Estimated by a model fitted to DFT

With ML-HSE06, we obtain for Si on S's site next to Ti on Zn's site in zinc-blende ZnS (F-43m) (remark: shallow levels aren't counted) an ε(0/−) − Ev of 2.36 eV.
Calculations on the Li-S pair (Li_i–S_N) in beta-Si3N4 (P6_3/m, No. 176) with ML-HSE06 yield an E_bind (S_N^{•} + Li_i^{•} → (S_N-Li_i)^{••}, isolated defects minus complex) of -0.55 eV.
With ML-HSE06, we obtain for the Cu-As pair (Cu_i–As_Si) in low quartz (SiO2) an E_bind (As_Si′ + Cu_i^{•} → (As_Si-Cu_i)^{×}, isolated defects minus complex) of 2.2 eV.
Calculations on diffusion of Te-site F via Te vacancies in ZnTe (F-43m, No. 216) (zinc-blende, q = +3) with ML-predicted r2SCAN yield a migration barrier of 1.36 eV.
With surrogate HSE06, we obtain for the Nb-Ge pair (Nb_Zn–Ge_Zn) in wurtzite ZnO (P6_3mc, No. 186) (remark: shallow levels aren't counted) an ε(3+/2+) − Ev of 1.72 eV.
Calculations on diffusion of O-site As via O vacancies in Y2O3 (Ia-3, No. 206) (bixbyite, q = -1) with estimated r2SCAN yield a migration barrier of 2.81 eV.
With estimated HSE06, we obtain for the Ta-S pair (Ta_Hf–S_O) in HfZrO4 (Pc, No. 7) (ordered alloy) (remark: shallow levels aren't counted) an ε(3−/4−) − Ev of 5.41 eV.
Calculations on interstitial H next to interstitial La in hexagonal La2O3 (P-3m1) with estimated HSE06 (remark: shallow levels aren't counted) yield an ε(+/0) − Ev of 4.53 eV.